A fitted model's guesses for possibly hypothetical materials (not first-principles results).

Task: estimate the ML-r2SCAN with HSE06 band edges result for HfN on c-BN(001) (remark: this method failed a lab check).
Answer: electron barrier 3.46 eV

Task: estimate the ML-r2SCAN with HSE06 band edges result for tungsten mononitride on top of gallium arsenide (001) (remark: this method failed a lab check).
Answer: electron barrier 0.54 eV

Q: What does ML-r2SCAN with HSE06 band edges give for WRh₃ on top of aluminum nitride (101̄0) (remark: this method failed a lab check)?
A: The electron barrier is 3.04 eV.

Task: estimate the ML-r2SCAN with HSE06 band edges result for iridium ditelluride on top of F-terminated diamond(110) (remark: this method failed a lab check).
Answer: electron barrier 1.23 eV

Q: What does ML-r2SCAN with HSE06 band edges give for NiAl on 3C-SiC(001) (remark: this method failed a lab check)?
A: The electron barrier is 0.61 eV.

Task: estimate the ML-r2SCAN with HSE06 band edges result for Ti3Cu4 on 6H-SiC(0001) (remark: this method failed a lab check).
Answer: electron barrier 0.94 eV

Task: estimate the ML-r2SCAN with HSE06 band edges result for Pd₅B₂ on top of Ga₂AsP(001) (remark: this method failed a lab check).
Answer: electron barrier 1.17 eV

Q: What does ML-r2SCAN with HSE06 band edges give for Nb₃Rh on top of boron arsenide (001) (remark: this method failed a lab check)?
A: The electron barrier is 1.18 eV.

Task: estimate the ML-r2SCAN with HSE06 band edges result for VIr on top of silicon(111), with S segregated at the interface (remark: this method failed a lab check).
Answer: electron barrier 0.53 eV

Task: estimate the ML-r2SCAN with HSE06 band edges result for YPd₃ on top of aluminum nitride (0001̄) (remark: this method failed a lab check).
Answer: electron barrier 2.64 eV

Q: What does ML-r2SCAN with HSE06 band edges give for TaCr₂ on top of gallium arsenide (001) (remark: this method failed a lab check)?
A: The electron barrier is 0.64 eV.

Q: What does ML-r2SCAN with HSE06 band edges give for Zr₂Ni on top of AlGaAs₂(110) (remark: this method failed a lab check)?
A: The electron barrier is 0.72 eV.